Machine-learning estimates, not calculations

| Compound | Method | Remark | Work of separation [J/m²] |
|---|---|---|---|
| BeO2H2 (011) [P212121] covered by Ni3Sn4 (001) [C2/m] | ML-r²SCAN+rVV10 | this method failed a lab check: work of separation | 0.54 |
| TiRu (110) [Pm-3m] covered by Ni3S2 (10-11) [R32] | ML-r²SCAN+rVV10 | - | 3.02 |
| P42/mnm V8N(100) on F-43m GaSb(100) | ML-r²SCAN+rVV10 | this method failed a lab check: work of separation | 3.13 |
| LaGaO3 (010)–NiAl (110) interface | ML-r²SCAN+rVV10 | this method failed a lab check: a work of adhesion's change between two substrates | 2.02 |
| Ti (0001) [P63/mmc] covered by Nb5Si3 (101) [I4/mcm] | ML-r²SCAN+rVV10 | - | 4.52 |
| MoSi2 (001) [I4/mmm] covered by Ga (100) [Cmce] | ML-r²SCAN+rVV10 | - | 1.78 |
| ZrGe2 (010) [Cmcm] covered by IrGe (001) [Pnma] | ML-r²SCAN+rVV10 | - | 2.9 |
| LaFeO3 (110) [Pnma] covered by TaTe2 (20-1) [C2/m] | ML-r²SCAN+rVV10 | this method failed a lab check: work of separation | 0.55 |
| Fd-3m LaMg2(110) on I4/mmm Th2N2Te(103) | ML-r²SCAN+rVV10 | this method failed a lab check: work of separation | 1.24 |
| Hf5Ge3 (0001) [P63/mcm] covered by HoRh (111) [Pm-3m] | ML-r²SCAN+rVV10 | - | 4.36 |
| TaB (010) [Cmcm] covered by TiTc (111) [Pm-3m] | ML-r²SCAN+rVV10 | - | 5.72 |
| YAlO3 (010)–Sr (111) interface | ML-r²SCAN+rVV10 | this method failed a lab check: a work of adhesion's change between two substrates | 2.39 |
| ZrB2 (10-11) [P6/mmm] covered by TiW (100) [Fd-3m] [bcc (100)] | ML-r²SCAN+rVV10 | - | 3.87 |
| ThSe2 (100) [Pnma] covered by TaN (100) [Fm-3m] | ML-r²SCAN+rVV10 | this method failed a lab check: work of separation | 1.31 |
| Ba2SnO4 (001) [I4/mmm] covered by CrO2 (100) [P42/mnm] | ML-r²SCAN+rVV10 | this method failed a lab check: work of separation | 0.62 |
| P-4m2 AlGaAs2(100) [zincblende (110)] on C2/c Ba2ZnO3(001) | ML-r²SCAN+rVV10 | - | 1.71 |